Machine-learning estimates, not calculations

rutile GeO2 (P42/mnm), Mg_Ge-Co_i complex
functional: surrogate HSE06
charge-conserving binding energy for Mg_Ge(-2) + Co_i(+1) → Mg_Ge–Co_i(-1): 1.34 eV

zinc-blende SiGe, B on Ge's site next to interstitial K, an ordered alloy
functional: surrogate HSE06
binding energy (positive if they attract) (between neutral defects): 1.42 eV